Surrogate-model predictions

- P63/mmc BN(0001) on P-3m1 SnS2(0001): ML-predicted r2SCAN+rVV10 work per unit area to separate the interface into two free surfaces 0.3 J/m2